{"compound": "LiVO₃", "space_group": "P3̄m1, No. 164", "system": "missing O atom (Va(O))", "method": "ML-DD-RSH-CAM", "remark": "further charges may be stable", "transition level ε(+/0) measured from the VBM [eV]": 4.48}
{"compound": "Ca₂PtGeO₆", "space_group": "P2₁/c, No. 14", "system": "missing O atom (v(O))", "method": "ML-DFT-HSE06", "remark": "further charges may be stable", "transition level ε(+/0) measured from the VBM [eV]": 1.05}
{"compound": "RbBaSr₅TmMo₂O₁₄", "space_group": "P1̄, No. 2", "system": "H at an interstitial site (Hᵢ)", "method": "ML-r2SCAN with HSE06 band edges", "remark": "further charges may be stable; 4f levels left out", "transition level ε(+/0) measured from the VBM [eV]": 2.96}
{"compound": "CaPdF₅", "space_group": "Immm, No. 71", "system": "missing Pd atom (v(Pd))", "method": "ML-DFT-HSE06", "remark": "further charges may be stable", "transition level ε(+/0) measured from the VBM [eV]": 0.29}
{"compound": "GePSe", "space_group": "Pnna, No. 52", "system": "missing P atom (v(P))", "method": "ML-r2SCAN+rVV10 with HSE06 band edges", "remark": "further charges may be stable", "transition level ε(+/0) measured from the VBM [eV]": 0.93}
{"compound": "Ga₃₆PN₃₅", "space_group": "P3m1, No. 156", "system": "missing N atom (v(N))", "method": "ML-r2SCAN with HSE06 band edges", "remark": "further charges may be stable", "transition level ε(+/0) measured from the VBM [eV]": 2.61}
{"compound": "SrAlB₃O₆F₂", "space_group": "P2₁/c, No. 14", "system": "antisite B on the F sublattice (B(F))", "method": "ML-r2SCAN with HSE06 band edges", "remark": "further charges may be stable", "transition level ε(+/0) measured from the VBM [eV]": 3.54}
{"compound": "W₂O₃(PO₄)₂", "space_group": "Pnma, No. 62", "system": "H at an interstitial site (Hᵢ)", "method": "ML-DFT-HSE06", "remark": "further charges may be stable", "transition level ε(+/0) measured from the VBM [eV]": 3.20}
{"compound": "HfTeS₄", "space_group": "P2/m, No. 10", "system": "missing Hf atom (v(Hf))", "method": "ML-r2SCAN+rVV10 with HSE06 band edges", "remark": "further charges may be stable", "transition level ε(+/0) measured from the VBM [eV]": 0.22}
{"compound": "MgZn₇O₈", "space_group": "P3m1, No. 156", "system": "Fe incorporated on the Zn sublattice (Fe(Zn))", "method": "ML-DFT-HSE06", "remark": "further charges may be stable", "transition level ε(+/0) measured from the VBM [eV]": 2.05}
{"compound": "YSF", "space_group": "P4/nmm", "system": "interstitial H", "method": "ML-DFT-HSE06", "remark": "further charges may be stable", "transition level ε(+/0) measured from the VBM [eV]": 2.27}
{"compound": "BaSr₃O₄", "space_group": "Cmmm, No. 65", "system": "La incorporated on the Ba sublattice (La(Ba))", "method": "ML-r2SCAN with HSE06 band edges", "remark": "further charges may be stable", "transition level ε(+/0) measured from the VBM [eV]": 4.16}
{"compound": "InAlN₂", "space_group": "I4̄2d, No. 122", "system": "Mg incorporated on the Al sublattice (Mg(Al))", "method": "ML-DFT-HSE06", "remark": "further charges may be stable", "transition level ε(+/0) measured from the VBM [eV]": 0.13}
{"compound": "CsH", "space_group": "Fm3̄m, No. 225", "system": "missing H atom (v(H))", "method": "ML-r2SCAN with HSE06 band edges", "remark": "further charges may be stable", "transition level ε(+/0) measured from the VBM [eV]": 2.30}
{"compound": "HgMgS2", "space_group": "Pmn21", "system": "S on Mg's site", "method": "ML-DD-RSH-CAM", "remark": "further charges may be stable", "transition level ε(+/0) measured from the VBM [eV]": 1.16}
{"compound": "WMoS₄", "space_group": "P6̄m2, No. 187", "system": "Ni incorporated on the W sublattice (Ni(W))", "method": "ML-r2SCAN+rVV10 with HSE06 band edges", "remark": "further charges may be stable", "transition level ε(+/0) measured from the VBM [eV]": 0.08}
{"compound": "Mg₂TaN₃", "space_group": "Cmc2₁, No. 36", "system": "antisite Mg on the N sublattice (Mg(N))", "method": "ML-DD-RSH-CAM", "remark": "further charges may be stable", "transition level ε(+/0) measured from the VBM [eV]": 3.59}
{"compound": "SbSnO₃", "space_group": "P3̄1m, No. 162", "system": "N incorporated on the O sublattice (N(O))", "method": "ML-DFT-HSE06", "remark": "further charges may be stable", "transition level ε(+/0) measured from the VBM [eV]": 0.01}
{"compound": "BaBi₂In₄O₁₀", "space_group": "P2₁/c, No. 14", "system": "O self-interstitial (Oᵢ)", "method": "ML-DFT-HSE06", "remark": "further charges may be stable", "transition level ε(+/0) measured from the VBM [eV]": 0.69}
{"compound": "LiIn₂AsSe₂", "space_group": "I4̄m2, No. 119", "system": "O incorporated on the As sublattice (O(As))", "method": "ML-r2SCAN+rVV10 with HSE06 band edges", "remark": "further charges may be stable", "transition level ε(+/0) measured from the VBM [eV]": 1.10}
{"compound": "Hf₃SnO₈", "space_group": "I4̄2m, No. 121", "system": "Hf self-interstitial (Hfᵢ)", "method": "ML-DFT-HSE06", "remark": "further charges may be stable", "transition level ε(+/0) measured from the VBM [eV]": 4.28}
{"compound": "Ag₂ZnGeTe₄", "space_group": "I4̄, No. 82", "system": "antisite Ge on the Zn sublattice (Ge(Zn))", "method": "ML-r2SCAN+rVV10 with HSE06 band edges", "remark": "further charges may be stable", "transition level ε(+/0) measured from the VBM [eV]": 0.37}
{"compound": "La₂(SeO₃)₃", "space_group": "Pnma, No. 62", "system": "Br incorporated on the O sublattice (Br(O))", "method": "ML-r2SCAN with HSE06 band edges", "remark": "further charges may be stable", "transition level ε(+/0) measured from the VBM [eV]": 2.12}